Calculated results with some random noise added

Within approximate HSE, C on S's site next to Ta on Mo's site in 2H-MoS2 (P63/mmc) is found to have a binding energy (positive if they attract) (C_S(-1) + Ta_Mo(-1) → C_S–Ta_Mo(-2)) of -0.46 eV.

A Mg–Sn defect pair (Mg(In)–Sn(In)) in cubic indium oxide was studied in approximate HSE, where its binding energy (positive if they attract) (between neutral defects) equals 2.09 eV.

Within approximate HSE, a Ge–Si defect pair (Ge(Si)–Si(N)) in beta-silicon nitride (P6_3/m) (remark: Ge_Si–Si_N can rearrange into a lower defect) is found to have a binding energy (positive if they attract) (Ge_Si(0) + Si_N(+2) → Ge_Si–Si_N(+2)) of 2.36 eV.

Within approximate HSE, a Mg–Ta defect pair (Mg(Zr)–Ta(Zr)) in baddeleyite (zirconia) is found to have a binding energy (positive if they attract) (Mg_Zr(-2) + Ta_Zr(+1) → Mg_Zr–Ta_Zr(-1)) of 0.64 eV.

N on Se's site next to a vacancy of Zn in zinc-blende ZnSe (F-43m) was studied in approximate HSE (remark: N_Se–v_Zn can rearrange into a lower defect), where its binding energy (positive if they attract) (N_Se(-1) + v_Zn(-2) → N_Se–v_Zn(-3)) equals -1.56 eV.

Within approximate HSE, a B–H defect pair (B(Ga)–H(i)) in gallium arsenide (GaAs) is found to have a binding energy (positive if they attract) (B_Ga(0) + H_i(+1) + e⁻ → B_Ga–H_i(0)) of 1.19 eV.

Within approximate HSE, a Ga–Ga defect pair (Ga(Si)–Ga(Si)) in 4H-silicon carbide (P6_3mc) is found to have a binding energy (positive if they attract) (Fermi level at the conduction band's bottom) of -0.58 eV.

Within approximate HSE, a C–H defect pair (C(N)–H(i)) in boron nitride (BN) (F-43m) is found to have a binding energy (positive if they attract) (C_N(-1) + H_i(-1) → C_N–H_i(-2)) of -0.52 eV.

Within approximate HSE, an O–Sc defect pair (O(N)–Sc(Al)) in aluminum nitride (AlN) is found to have a binding energy (positive if they attract) (Fermi level at the conduction band's bottom) of 0.53 eV.

Within approximate HSE, an Au–C defect pair (Au(Si)–C(Si)) in silicon (Si) is found to have a binding energy (positive if they attract) (between neutral defects) of 0.5 eV.

An Al–vacancy defect pair (Al(Hf)–V(O)) in ordered Hf0.5Zr0.5O2 (Pc) (an ordered alloy) was studied in approximate HSE, where its binding energy (positive if they attract) (Al_Hf(-1) + v_O(0) → Al_Hf–v_O(-1)) equals 0.09 eV.

A F–vacancy defect pair (F(O)–V(Zn)) in zinc oxide (ZnO) was studied in approximate HSE, where its binding energy (positive if they attract) (F_O(+1) + v_Zn(-2) → F_O–v_Zn(-1)) equals 1.98 eV.

Within approximate HSE, a Hf–vacancy defect pair (Hf(Al)–V(O)) in θ-alumina (C2/m) is found to have a binding energy (positive if they attract) (between neutral defects) of 1.34 eV.

Within approximate HSE, a Be–Zn defect pair (Be(Ga)–Zn(Ga)) in gallium nitride (GaN) (remark: the host may rearrange around Be_Ga–Zn_Ga(+1)) is found to have a binding energy (positive if they attract) (Be_Ga(0) + Zn_Ga(0) + h⁺ → Be_Ga–Zn_Ga(+1)) of 0.56 eV.

Within approximate HSE, an Al–Ba defect pair (Al(Hf)–Ba(Hf)) in monoclinic hafnium oxide (P2_1/c) (remark: the host may rearrange around Al_Hf–Ba_Hf(-1); the host may rearrange around Ba_Hf(0)) is found to have a binding energy (positive if they attract) (Al_Hf(-1) + Ba_Hf(0) → Al_Hf–Ba_Hf(-1)) of 1.94 eV.

Within approximate HSE, a Cl–Ti defect pair (Cl(O)–Ti(Ga)) in β-gallium oxide is found to have a binding energy (positive if they attract) (Fermi level at the host's own trapped hole's level) of -0.49 eV.

A Si–H defect pair (Si(Sb)–H(i)) in gallium antimonide (GaSb) was studied in approximate HSE, where its binding energy (positive if they attract) (between neutral defects) equals 1.39 eV.

Within approximate HSE, a C–F defect pair (C(Si)–F(i)) in zinc blende Si0.5Ge0.5 (F-43m) (an ordered alloy) (remark: C_Si–F_i(-1) can rearrange into a lower defect; C_Si(0) can rearrange into a lower defect; F_i can rearrange into a lower defect) is found to have a binding energy (positive if they attract) (C_Si(0) + F_i(-1) → C_Si–F_i(-1)) of 0.19 eV.

Within approximate HSE, F on O's site next to Zn on Sn's site in rutile SnO2 (P42/mnm) (remark: the host may rearrange around Zn_Sn(+2)) is found to have a binding energy (positive if they attract) (Fermi level at the valence band's top) of 0.21 eV.

Within approximate HSE, a vacancy–H defect pair (V(Y)–H(i)) in C-type yttrium oxide is found to have a binding energy (positive if they attract) (v_Y(-3) + H_i(+1) → v_Y–H_i(-2)) of 1.97 eV.

A N–vacancy defect pair (N(Te)–V(Zn)) in zinc telluride (ZnTe) was studied in approximate HSE (remark: N_Te–v_Zn(+2) can rearrange into a lower defect; the host may rearrange around N_Te–v_Zn(+2); N_Te–v_Zn can rearrange into a lower defect), where its binding energy (positive if they attract) (Fermi level at the valence band's top) equals 0.47 eV.

A Si–vacancy defect pair (Si(Hf)–V(O)) in hafnium silicate (HfSiO4) (I4_1/amd) was studied in approximate HSE, where its binding energy (positive if they attract) (Si_Hf(-2) + v_O(0) → Si_Hf–v_O(-2)) equals 1.09 eV.

Al on Ge's site next to Si on Ge's site in α-quartz GeO2 (P3121) was studied in approximate HSE, where its binding energy (positive if they attract) (Al_Ge(-1) + Si_Ge(0) → Al_Ge–Si_Ge(-1)) equals 0.02 eV.

Within approximate HSE, N on O's site next to a vacancy of La in hexagonal La2O3 (P-3m1) (remark: N_O–v_La(+4) may not be converged; the host may rearrange around N_O(+7); N_O(+7) may not be converged; the host may rearrange around v_La(0)) is found to have a binding energy (positive if they attract) (Fermi level at the host's own trapped hole's level) of 3.83 eV.